{"compound": "SrBe5Bi4", "space_group": "P-3m1, no. 164", "method": "ML-r2SCAN+rVV10", "remark": "without LO-TO splitting", "highest Γ-point phonon frequency [cm-1]": 459}
{"compound": "a-Al0.51Si0.29Mg0.2Ox", "method": "an ML model of a learned potential", "mass density (ρ) [g/cm^3]": 2.68}
{"compound": "(001) ZrTa2Sc3 surface", "space_group": "Immm, no. 71", "method": "ML-DFT-r2SCAN", "WF [eV]": 3.18}
{"compound": "RbNaGeO3", "space_group": "Pna21, no. 33", "method": "ML-DFT-r2SCAN", "remark": "without LO-TO splitting", "highest Γ-point phonon frequency [cm-1]": 838}
{"compound": "Ba7Sn9O24", "space_group": "R3m, no. 160", "system": "calculated at 300 K", "method": "ML-r2SCAN+U", "κ_lat without phonon-isotope scattering [W/m-K]": 2.62}
{"compound": "amorphous Ti91Ni9 oxide", "method": "ML-DFT-r2SCAN", "remark": "a learned potential made the glass", "dielectric constant κ (static)": 31.1}
{"compound": "GaGe2S4", "space_group": "P4/nnc", "method": "ML-DFT-HSE06", "optical dielectric constant": 6.19}
{"compound": "a-Y0.59Al0.34Si0.07Ox", "method": "ML-DFT-r2SCAN", "remark": "a learned potential made the glass", "E_form [eV/atom]": -3.47}
{"compound": "(110) SbGaO3 surface", "space_group": "Pmc21, no. 26", "method": "ML-DFT-r2SCAN", "ionization energy [eV]": 6.39}
{"compound": "Cu7H9Br3O10", "space_group": "R-3, no. 148", "method": "ML-r2SCAN+U", "E_form [eV/atom]": -0.83}
{"compound": "InAs0.75P0.25/In0.4375Al0.5625As on a (001) InP substrate", "method": "ML-HSE06 + SOC", "remark": "this method failed a lab check", "conduction band step from the first layer to the second layer [eV]": 0.66}
{"compound": "Co4Ge3As", "space_group": "P-1, no. 2", "system": "neutral As monovacancy, As-rich conditions", "method": "ML-DFT-r2SCAN", "defect formation energy [eV]": 2.41}
{"compound": "BeO", "space_group": "P63mc, no. 186", "system": "temperature: 300", "method": "ML-DFT-r2SCAN", "r2SCAN-BTE orientationally averaged lattice thermal conductivity at 300 K in the isotopically pure limit [W/m-K]": 288}
{"compound": "Ta (111)–ML BiOCl interface", "method": "ML-r2SCAN+rVV10 with HSE06 band edges", "remark": "this method failed a lab check", "Schottky barrier to the conduction band [eV]": -0.59}
{"compound": "La(001) on Hf-ended SrHfO3(010) (orthorhombic perovskite structure)", "method": "ML-r2SCAN+rVV10 with HSE06 band edges", "Schottky barrier to the conduction band [eV]": 0.90}
{"compound": "ZrW2O8", "space_group": "P213, no. 198", "system": "As dopant on an O site", "method": "ML-DFT-HSE06", "remark": "further charges may be stable", "acceptor ionization energy (0/1-) [eV]": 3.30}
{"compound": "Sc4HfZn5", "space_group": "I4mm", "method": "ML-DFT-r2SCAN", "E_form [eV/atom]": -0.34}
{"compound": "amorphous Zn34Ga26Ag21W19 oxide", "method": "ML-r2SCAN+rVV10", "remark": "a learned potential made the glass", "E_form [eV/atom]": -1.74}
{"compound": "Li5ZrAu4Zn2", "space_group": "P4/mmm, no. 123", "method": "ML-DFT-r2SCAN", "G [GPa]": 25.2}
{"compound": "crystalline Ti3Zn–a-Al2O3 interface", "method": "ML-DFT-r2SCAN", "remark": "a learned potential made the glass; this method failed a lab check", "eWF [eV]": 3.76}
{"compound": "Rh3La–a-HfSiO4 interface", "method": "ML-DFT-r2SCAN", "remark": "a learned potential made the glass", "unrelaxed work of separation [J/m²]": 1.66}
{"compound": "AlCd3P3", "space_group": "P2", "system": "interstitial P", "method": "ML-r2SCAN with HSE06 band edges", "remark": "further charges may be stable", "acceptor ionization energy (0/1-) [eV]": 0.85}
{"compound": "amorphous silicon tin oxide (Sn/(Si+Sn) = 0.11)", "method": "ML-DFT-r2SCAN", "remark": "a learned potential made the glass", "dielectric constant κ (static)": 4.43}
{"compound": "sphalerite ZnTe", "system": "antisite Te on the Zn sublattice, under the most favorable growth conditions for the defect", "method": "ML-r2SCAN+rVV10 with HSE06 band edges", "remark": "further charges may be stable", "defect formation energy at mid-gap [eV]": 1.95}
{"compound": "Pt (100)–ML SnS2 interface", "method": "ML-r2SCAN+rVV10 with HSE06 band edges", "remark": "this method failed a lab check", "Schottky barrier to the conduction band [eV]": 0.40}
{"compound": "Na2Li2NpTe4", "space_group": "C2/m, no. 12", "method": "ML-r2SCAN+rVV10", "hole effective mass m_h* [m_0]": 1.26}
{"compound": "LaPt5", "space_group": "Im-3m, no. 229", "method": "ML-DFT-r2SCAN", "electron-phonon resistivity at 300 K [μΩ cm]": 25.6}
{"compound": "Ta2MoRe", "space_group": "Fm-3m, no. 225", "method": "ML-DFT-r2SCAN", "estimated band gap E_g [eV]": 0.00}
{"compound": "Pm-3m CsBr(110) on Fd-3m MgAl2O4(111)", "method": "ML-r2SCAN+rVV10 with HSE06 band edges", "valence band step from the substrate to the film [eV]": -0.10}
{"compound": "(Pd,Ti)O_x-inserted amorphous SiO2/HfO2 at a cation dose of 10.9×10¹⁴ cm⁻² (50% Pd, 50% Ti)", "method": "ML-DFT-r2SCAN", "remark": "a learned potential made the glass; this method failed a lab check; the HfO2 is largely crystalline", "shift in threshold voltage [V]": -0.368}
{"compound": "SrCaGa4O8", "space_group": "P-1", "method": "ML-DFT-r2SCAN", "compression modulus [GPa]": 87}
{"compound": "Ibam SiS2(010) on P21/c LaTaO4(100)", "method": "ML-r2SCAN+rVV10", "remark": "this method failed a lab check", "work of separation per unit area [J/m²]": 0.30}